Surrogate-model predictions

a LaTe(100)/NaBr(100) junction was studied in ML-estimated r2SCAN+rVV10 (remark: this method failed a lab check: work of separation), where its W$_{sep}$ equals 0.31 J/m². Within ML-estimated r2SCAN+rVV10, R-3m RbDyS2(10-11) on Fm-3m KF(100) is found to have a W$_{sep}$ of 0.27 J/m². Within ML-estimated r2SCAN+rVV10, a Hf(0001)/CoAl(110) junction is found to have a W$_{sep}$ of 4.39 J/m². Ibam SiSe2(110) on F-43m AlAs(110) was studied in ML-estimated r2SCAN+rVV10, where its W$_{sep}$ equals 0.26 J/m². Al-terminated Ti$_{2}$AlN(0001) covered by RuAl(110) was studied in ML-estimated r2SCAN+rVV10 (remark: this method has passed no lab check, and failed one on pairs that react), where its W$_{sep}$ equals 4.09 J/m². P6/mmm TiB2(10-11) on P6/mmm NbB2(10-11) was studied in ML-estimated r2SCAN+rVV10, where its W$_{sep}$ equals 5.67 J/m². Within ML-estimated r2SCAN+rVV10, a HfN(100)/LaN(100) junction (remark: this method failed a lab check: work of separation) is found to have a W$_{sep}$ of 1.97 J/m². Within ML-estimated r2SCAN+rVV10, a KO(010)/SiC$_{2}$N$_{4}$(100) junction is found to have a W$_{sep}$ of 0.85 J/m². Within ML-estimated r2SCAN+rVV10, a Pb(111)/V$_{2}$GaC(10-10) junction is found to have a W$_{sep}$ of 1.26 J/m². Within ML-estimated r2SCAN+rVV10, a ScPt$_{3}$(100)/Cr(100) junction is found to have a W$_{sep}$ of 4.49 J/m². an Al(111)/YCuS$_{2}$(100) junction was studied in ML-estimated r2SCAN+rVV10 (remark: this method failed a lab check: work of separation), where its W$_{sep}$ equals 0.58 J/m². Within ML-estimated r2SCAN+rVV10, a NdMg$_{2}$(100)/Na(100) junction is found to have a W$_{sep}$ of 0.91 J/m².